Estimates, from a fitted model

For each compound: ML-estimated static permittivity; ML-estimated bulk modulus [GPa]; ML-estimated energy gap [eV]
TiLi4Eu2Ta4O16 is 41.9, 137, 2.5
CoSc2Se4 is 16.4, 69, 1.1
Sc2HgS4 is 17.4, 83, 1.7
W2BaS2O11 is 13.7, 39.7, 3.8
Ag2Sb2H6Se7 is 17.0, 18.1, 1.9
Ba0.62Sr0.38SnO3 is 19.6, 166, 3.6
KTeAsSe6 is 17.1, 18.3, 1.6
Cu2CrP2O8 is 7.4, 80, 2.5
OBr2 is 5.7, 11.0, 2.1